Estimates, from a fitted model

# ML-estimated forbidden gap [eV]; ML-estimated θ_D [K]; ML-estimated ΔH_f [eV per atom]
CsYS2 (R-3m) = 3.9 270 -2.17
Cs2ZnSe2 = 3.5 140 -1.26
HgHClO = 3.5 150 -0.76
Se₀.₆S₀.₄ = 2.1 150 0.01
Zn₀.₈Mg₀.₂Se = 2.9 270 -0.99
TlHgP2S6 = 2.4 170 -0.35
Ba₁.₈₄Sr₀.₁₆CdTeO₆ (I4/m, #87) = 3.5 380 -2.28
SrAs = 0.71 250 -1.20
K2LiP = 1.5 270 -0.52
BaHoCuS3 = 2.4 270 -1.95
Lu₀.₃₁Yb₀.₆₉VO₄ = 3.7 420 -3.15
LuKO₂ = 6.0 390 -3.08
Cd₀.₈Ge₀.₂Se = 1.7 210 -0.57
CsAs₂HO₆ (P2₁/c, #14) = 4.8 260 -1.57
TaLu₃O₇ = 4.4 410 -3.67
Ba3Y6In6Ag2Te22 = 0.78 180 -1.09
La₀.₁₅Ce₀.₈₅ErS₃ = 1.4 280 -2.38
BiYSSeO = 0.60 220 -1.81
Mg₀.₉₇Pb₀.₀₃I₂ = 4.6 150 -1.24
Ga2Co0.06Ni0.94O4 = 3.7 550 -1.99
HfS₀.₁Se₁.₉ = 1.2 190 -1.49
Cr₀.₂Sb₀.₈GeTe₃ = 0.40 180 -0.18
Na2TiWO6 = 3.1 480 -2.58
GaO₉SbTb₄ = 3.9 380 -3.19
Sc2AsP3S11 = 2.3 240 -0.85
CsPrSe2 = 2.9 200 -1.99
Ba₄Si₃S₉Br₂ = 3.7 220 -1.77
Cu₂BiCsS₃ = 1.3 190 -0.61
Cd₃Sr₈Ge₂Se₃O₂₄ = 3.9 380 -2.23
Fe0.9021Cr0.0279O = 1.1 460 -1.49
Li₂Ga₂Ge₀.₉Si₀.₁S₆ = 3.7 320 -1.01
Yb₃Se₃.₆S₀.₄ = 1.6 220 -2.06